Machine-learning estimates, not calculations

Q: What does ML-predicted r2SCAN+rVV10 give for Zr₅Si₃(10-10) on Bi₂In₄S₉(100) (remark: this method failed a lab check: work of separation)?
A: The ideal work of separation (W_sep) is 2.02 J/m².

Q: What does ML-predicted r2SCAN+rVV10 give for MoB(001) on TiN(100)?
A: The ideal work of separation (W_sep) is 3.51 J/m².

Q: What does ML-predicted r2SCAN+rVV10 give for Ag₂BaGeS₄(100) on trigonal La₂O₃(0001)?
A: The ideal work of separation (W_sep) is 0.67 J/m².

Q: What does ML-predicted r2SCAN+rVV10 give for Re(10-11) on fcc Co(110)?
A: The ideal work of separation (W_sep) is 5.14 J/m².